crystal & functional & density (d) [g/cm³] \\
\hline
amorphous Sb36As11S53 & an ML model of a learned potential & 4.03 \\
amorphous As71Mg13Ta11Ti5 oxide & an ML model of a learned potential & 4.04 \\
amorphous As30Ge55Se15 & an ML model of a learned potential & 4.83 \\
amorphous Si9As53S38 (at.%) & an ML model of a learned potential & 3.22 \\
amorphous Ga36Si12As14Sb8Te30 (at.%) & an ML model of a learned potential & 4.96 \\
amorphous Ge0.61Mg0.35Ti0.04O1.004N0.43 & an ML model of a learned potential & 3.69 \\
amorphous Si25Sb16Te59 & an ML model of a learned potential & 4.72 \\
amorphous Si10Sb15Te68Se7 (at.%) & an ML model of a learned potential & 5.36 \\
amorphous Si16As16Sb21Te47 (at.%) & an ML model of a learned potential & 5.13 \\
amorphous S oxynitride with 28% N & an ML model of a learned potential & 3.05 \\
amorphous (Al2O3)0.55(La2O3)0.26(Y2O3)0.19 & an ML model of a learned potential & 4.41 \\
amorphous Ge0.9Sr0.1O1.289N0.407 & an ML model of a learned potential & 3.86 \\